Estimated by a model fitted to DFT

formula; symmetry; system; functional; result
HfO₂; No. 29; lutetium–boron defect pair (Lu_Hf–B_Hf); ML-HSE; E_bind (B_Hf′′′ + Lu_Hf′ -> (B_Hf-Lu_Hf)′′′′, positive = bound) -0.19 eV
3C-SiC; -; phosphorus–gallium defect pair (P_Si–Ga_Si); ML-estimated HSE; E_bind (Fermi energy at the conduction band edge, positive = bound) 0.51 eV